Estimated by a model fitted to DFT

MgBr₂ (0001) (P3̄m1)/GaN (110) (F4̄3m)
functional: ML-estimated r2SCAN+rVV10
work of interfacial separation: 0.3 J/m2

NdGa₂ (101̄1) (P6/mmm)/Dy (101̄0) (P6₃/mmc)
functional: ML-estimated r2SCAN+rVV10
work of interfacial separation: 2.2 J/m2

Sr₂ZnN₂ (001) (I4/mmm)/Cu₃VS₄ (100) (P4̄3m)
functional: ML-estimated r2SCAN+rVV10
work of interfacial separation: 1.4 J/m2

CeO₂ (111) (Fm3̄m)/BN (0001) (P6₃/mmc)
functional: ML-estimated r2SCAN+rVV10
work of interfacial separation: 0.4 J/m2

InGaO₃ (101̄2) (P6₃/mmc)/Y₂GeO₅ (101̄) (C2/c)
functional: ML-estimated r2SCAN+rVV10
work of interfacial separation: 1.6 J/m2

WS₂ (0001) (P6₃/mmc)/Bi₂Al₄O₉ (010) (Pbam)
functional: ML-estimated r2SCAN+rVV10
work of interfacial separation: 0.2 J/m2

NbGa₃ (101) (I4/mmm)/InPS₄ (100) (I4̄)
functional: ML-estimated r2SCAN+rVV10
remark: this method failed a lab check: work of separation
work of interfacial separation: 1.5 J/m2

MgAg (100) (Pm3̄m)/KGa₃ (112) (I4̄m2)
functional: ML-estimated r2SCAN+rVV10
remark: this method failed a lab check: work of separation
work of interfacial separation: 1.4 J/m2

CdSe (112̄0) (P6₃mc)/Ag₂BaSnS₄ (001) (I222)
functional: ML-estimated r2SCAN+rVV10
work of interfacial separation: 0.7 J/m2

P-3m1 Ti2O(10-10) on Pm-3m CsCl(100)
functional: ML-estimated r2SCAN+rVV10
remark: this method failed a lab check: work of separation
work of interfacial separation: 0.9 J/m2

Pm-3n Mo3Si(100) on Pn-3m Ag2O(100)
functional: ML-estimated r2SCAN+rVV10
remark: this method failed a lab check: work of separation
work of interfacial separation: 3.9 J/m2

Fm-3m Cu(111) on I41/a CaZnF4(101)
functional: ML-estimated r2SCAN+rVV10
remark: this method failed a lab check: work of separation
work of interfacial separation: 0.8 J/m2

P63/mmc Co(0001) on P63/mmc LaSeF(0001)
functional: ML-estimated r2SCAN+rVV10
remark: this method failed a lab check: work of separation
work of interfacial separation: 1 J/m2

Be (0001) coating on HfO₂ (110) (polar orthorhombic hafnia type)
functional: ML-estimated r2SCAN+rVV10
remark: this method failed a lab check: a work of adhesion's change between two substrates
work of separation (WoS): 1.6 J/m2

P-3m1 TiSe2(0001) on P63/m LaBr3(10-10)
functional: ML-estimated r2SCAN+rVV10
remark: this method failed a lab check: work of separation
work of interfacial separation: 0.2 J/m2

R-3 CaPdF6(01-12) on P21 HfZrO4(10-2) [ferroelectric hafnia (210)]
functional: ML-estimated r2SCAN+rVV10
work of interfacial separation: 1 J/m2

TaP (101) (I4₁md)/MoSi₂ (001) (I4/mmm)
functional: ML-estimated r2SCAN+rVV10
work of interfacial separation: 2.9 J/m2

Pt₃Ge (101) (I4/mcm)/SrCl₂ (111) (Fm3̄m)
functional: ML-estimated r2SCAN+rVV10
remark: this method failed a lab check: work of separation
work of interfacial separation: 0.5 J/m2

LiCl (100) (Fm3̄m)/InF₃ (101̄1) (R3̄c)
functional: ML-estimated r2SCAN+rVV10
work of interfacial separation: 0.6 J/m2

P4/mmm TiAl(001) on C2/m As2Te3(100)
functional: ML-estimated r2SCAN+rVV10
remark: this method failed a lab check: work of separation
work of interfacial separation: 3.4 J/m2

TiO₂ (100) (P4₂/mnm)/Bi₂Te₃ (0001) (R3̄m)
functional: ML-estimated r2SCAN+rVV10
work of interfacial separation: 0.2 J/m2

Si₃Ge (112) (P4̄m2) [diamond structure (110)]/CaTiO₃ (001) (Pnma)
functional: ML-estimated r2SCAN+rVV10
work of interfacial separation: 1.8 J/m2

SrS₂ (001) (I4/mcm)/BaHCl (001) (P4/nmm)
functional: ML-estimated r2SCAN+rVV10
work of interfacial separation: 0.4 J/m2

Pm-3m ScRh3(111) on P63/mmc Ti3Al(0001)
functional: ML-estimated r2SCAN+rVV10
work of interfacial separation: 5.4 J/m2

HfZrO₄ (101) (P1̄) [baddeleyite (-101)]/SrO₂ (001) (I4/mmm)
functional: ML-estimated r2SCAN+rVV10
work of interfacial separation: 1.2 J/m2

CrB (010) (Cmcm)/V₃B₂ (100) (P4/mbm)
functional: ML-estimated r2SCAN+rVV10
work of interfacial separation: 6.5 J/m2

Nb₂Se (100) (C2/m)/Ca₃AsN (100) (Pnma)
functional: ML-estimated r2SCAN+rVV10
remark: this method failed a lab check: work of separation
work of interfacial separation: 1.1 J/m2

Fm-3m NaI(100) on Immm LiC(011)
functional: ML-estimated r2SCAN+rVV10
work of interfacial separation: 0.3 J/m2

P-31c Ti6O(0001) on Cmc21 Ge2ON2(100)
functional: ML-estimated r2SCAN+rVV10
remark: this method failed a lab check: work of separation
work of interfacial separation: 4.6 J/m2

Si (111) (Fd3̄m)/SrCN₂ (112̄0) (R3̄m)
functional: ML-estimated r2SCAN+rVV10
work of interfacial separation: 1.4 J/m2

TaN (112̄0) (P6̄m2)/TaIr₃ (110) (Pm3̄m)
functional: ML-estimated r2SCAN+rVV10
work of interfacial separation: 4.8 J/m2

In₂Ge₂O₇ (010) (C2/m)/Zn₂V₂O₇ (021) (C2/m)
functional: ML-estimated r2SCAN+rVV10
work of interfacial separation: 0.4 J/m2